# Properties predicted by machine learning for materials that may not exist (not simulated directly)

With ML-r2SCAN+rVV10, we obtain for Na3ScBi2Te6 (C2/m) a predicted lowest direct energy gap with spin–orbit effects of 1.2 eV. With ML-r2SCAN+rVV10, we obtain for TlAl3I4 (Cmmm) a predicted lowest direct energy gap with spin–orbit effects of 1.3 eV. Calculations on Mg3InSb3 (Cmce) with ML-r2SCAN+rVV10 yield a predicted lowest direct energy gap with spin–orbit effects of 0.5 eV. With ML-GW (G0W0@r2SCAN), we obtain for HfTiSi2Mo2O14 (I-4m2) a predicted lowest direct energy gap with spin–orbit effects of 4.6 eV. With ML-GW (G0W0@r2SCAN), we obtain for Ba2SnO4 (Ama2) a predicted lowest direct energy gap with spin–orbit effects of 5.2 eV. With ML-HSE06, we obtain for Cs4SiAs2F14 (P-1) a predicted lowest direct energy gap with spin–orbit effects of 6.9 eV. With ML-HSE06, we obtain for Rb2CeS3 (C2/m) a predicted lowest direct energy gap with spin–orbit effects of 2.3 eV. Calculations on RbInS4 (P21/c) with ML-r2SCAN+rVV10 yield a predicted lowest direct energy gap with spin–orbit effects of 2.1 eV. Calculations on Cs2Rb2OI2 (I4/mmm) with ML-HSE06 yield a predicted lowest direct energy gap with spin–orbit effects of 2.3 eV. With ML-HSE06, we obtain for Gd2Bi2O7 (P21) a predicted lowest direct energy gap with spin–orbit effects of 2.1 eV. With ML-r2SCAN+rVV10, we obtain for Cs2Mg2Te2S (C2/m) a predicted lowest direct energy gap with spin–orbit effects of 2.9 eV. With ML-HSE06, we obtain for BaTiNb2Ru2O13 (P21/c) a predicted lowest direct energy gap with spin–orbit effects of 2.1 eV. Calculations on Bi2NaF12 (P-1) with ML-HSE06 yield a predicted lowest direct energy gap with spin–orbit effects of 3.9 eV. Calculations on Ca5Be4Zn6O15 (Pca21) with ML-r2SCAN yield a predicted lowest direct energy gap with spin–orbit effects of 2.8 eV. With ML-r2SCAN, we obtain for ScAl3(BO3)4 (R32) a predicted lowest direct energy gap with spin–orbit effects of 5.2 eV. Calculations on K2Rb3Tl2Cl7 (P21/m) with ML-r2SCAN+rVV10 yield a predicted lowest direct energy gap with spin–orbit effects of 3.9 eV. With ML-r2SCAN, we obtain for Dy2ScAlO6 (Fdd2) (remark: 4f levels left out) a predicted lowest direct energy gap with spin–orbit effects of 5.0 eV. With ML-HSE06, we obtain for Cs2BeO2 (Ibam) a predicted lowest direct energy gap with spin–orbit effects of 4.2 eV. Calculations on PbGa2Br4 (Cmmm) with ML-HSE06 yield a predicted lowest direct energy gap with spin–orbit effects of 1.7 eV. Calculations on Rb3KAg2Br6 (C2/m) with ML-r2SCAN+rVV10 yield a predicted lowest direct energy gap with spin–orbit effects of 3.1 eV. Calculations on Ag2Bi2TePS3O5 (P2) with ML-HSE06 yield a predicted lowest direct energy gap with spin–orbit effects of 1.4 eV. With ML-HSE06, we obtain for ZnBi2F8 (C2/m) a predicted lowest direct energy gap with spin–orbit effects of 5.4 eV. Calculations on Sr5La2IrO10 (I-4) with ML-HSE06 yield a predicted lowest direct energy gap with spin–orbit effects of 2.0 eV. Calculations on SrP2SnO8 (P21/c) with ML-HSE06 yield a predicted lowest direct energy gap with spin–orbit effects of 5.9 eV.